Output of a DFT surrogate for real and hypothetical materials:

| Formula | Space group | Theory | ρλ product along the best axis [×10⁻¹⁶ Ω m²] |
|---|---|---|---|
| ordered SiTe₀.₆Se₀.₄Ir | C2/m, #12 | ML-DFT (r2SCAN) | 25.8 |
| RhAl₅ | Pmma, #51 | ML-DFT (r2SCAN) | 11.8 |
| CuSiGeRuSe | Pbcm, #57 | ML-DFT (r2SCAN) | 14.6 |
| FeRu₃Si₂ | P4/mmm, #123 | ML-DFT (r2SCAN) | 11.7 |
| CaIrGe | P21/c | ML-DFT (r2SCAN) | 28.9 |
| Ba₂Rh₃Ge₇ | P2/m, #10 | ML-DFT (r2SCAN) | 18.0 |
| NbCoSb | Pnma, #62 | ML-DFT (r2SCAN) | 24.3 |
| YAl₁₀Si₂Ni₁₀Rh₂ | Cm, #8 | ML-DFT (r2SCAN) | 12.8 |
| Ti₃AlC | Pbcn, #60 | ML-DFT (r2SCAN) | 12.1 |
| Y₂RhGa₃ | Fmmm, #69 | ML-DFT (r2SCAN) | 13.3 |
| BaYAg₁₀ | Pmmm, #47 | ML-DFT (r2SCAN) | 9.3 |
| Hf₄IrC₂N | P6̄m2, #187 | ML-DFT (r2SCAN) | 11.7 |
| Y₂Ni₄Zn₃ | Cmce, #64 | ML-DFT (r2SCAN) | 17.2 |
| Ca₂PdAg₃Ge₄ | P4̄m2, #115 | ML-DFT (r2SCAN) | 11.6 |
| TiCoNi₂ | Amm2, #38 | ML-DFT (r2SCAN) | 16.0 |
| IrFe2Al9 | P6/mmm | ML-DFT (r2SCAN) | 27.1 |